Estimates, from a fitted model

BaIn2SiS6 | ML-estimated thermal conductivity κ | 0.9 W/(m K)